Estimates for ideal, clean interfaces

Q: What does ML-estimated r2SCAN+rVV10 give for the V2C(110)/Cu3Au(111) interface (remark: this method has passed no lab check, and failed one on pairs that react)?
A: The work of separation is 3.3 J m-2.

Task: estimate the ML-estimated r2SCAN+rVV10 result for RbTbSe2(10-14) (R-3m) with an Al(111) (Fm-3m) overlayer (remark: this method failed a lab check: work of separation).
Answer: work of separation 0.5 J m-2

Q: What does ML-estimated r2SCAN+rVV10 give for Pm-3m TiRu(100) on Cc Cu2GeSe3(010) (remark: this method failed a lab check: work of separation)?
A: The work of separation is 3.2 J m-2.

Q: What does ML-estimated r2SCAN+rVV10 give for Na3Sb(0001) (P63/mmc) with an AgScO2(0001) (R-3m) overlayer?
A: The work of separation is 2.3 J m-2.

Q: What does ML-estimated r2SCAN+rVV10 give for the Ti-terminated Ti2AlN(0001)/Ca(001) interface (remark: this method has passed no lab check, and failed one on pairs that react)?
A: The work of separation is 2.3 J m-2.

Task: estimate the ML-estimated r2SCAN+rVV10 result for Ir2P(100) (Fm-3m) with a TiC(100) (Fm-3m) overlayer.
Answer: work of separation 4.1 J m-2

Q: What does ML-estimated r2SCAN+rVV10 give for Re(0001) on Ti5Si3(10−10) (Mn5Si3 structure) (remark: this method has passed no lab check, and failed one on pairs that react)?
A: The work of separation is 5 J m-2.

Q: What does ML-estimated r2SCAN+rVV10 give for SiO2(101) (I-42d) with a RbSmSe2(10-14) (R-3m) overlayer?
A: The work of separation is 1.7 J m-2.

Q: What does ML-estimated r2SCAN+rVV10 give for Cmcm ZrGe2(021) on C2/m Al2O3(100) (remark: this method failed a lab check: work of separation)?
A: The work of separation is 0.3 J m-2.

Task: estimate the ML-estimated r2SCAN+rVV10 result for BAs(100) (F-43m) with a TiC(100) (Fm-3m) overlayer (remark: this method failed a lab check: work of separation).
Answer: work of separation 1.9 J m-2

Task: estimate the ML-estimated r2SCAN+rVV10 result for Pm-3m TiTc(100) on P-3m1 CaCd2As2(0001) (remark: this method failed a lab check: work of separation).
Answer: work of separation 2.3 J m-2

Task: estimate the ML-estimated r2SCAN+rVV10 result for AlP(111)B (F-43m) with a BN(0001) (P63/mmc) overlayer.
Answer: work of separation 0.3 J m-2

Q: What does ML-estimated r2SCAN+rVV10 give for ScB2(11-20) (P6/mmm) with a NbB(001) (Cmcm) overlayer?
A: The work of separation is 3.9 J m-2.

Task: estimate the ML-estimated r2SCAN+rVV10 result for PdAs2(100) (Pa-3) with a LuIr2(100) (Fd-3m) overlayer.
Answer: work of separation 2.9 J m-2

Task: estimate the ML-estimated r2SCAN+rVV10 result for ZnTe(110) (F-43m) with an AgInSe2(103) (I-42d) overlayer.
Answer: work of separation 0.4 J m-2

Task: estimate the ML-estimated r2SCAN+rVV10 result for I4/mcm TiSb2(110) on Aea2 Si2CN4(100) (remark: this method failed a lab check: work of separation).
Answer: work of separation 1 J m-2